Machine-learning estimates, not calculations

{"formula": "I41/a SrZnF4(101) on F-43m BAs(110)", "xc": "estimated r2SCAN+rVV10", "work of separation [J/m²]": 1.2}